Surrogate-model predictions

ML-r2SCAN+rVV10 gives a ZrTe2(0001)/Li2S(110) junction (remark: this method failed a lab check: work of separation) a W_sep of 0.3 J m-2.
ML-r2SCAN+rVV10 predicts that a W2B(001)/LaN(100) junction (remark: this method failed a lab check: work of separation) has a W_sep of 3.4 J m-2.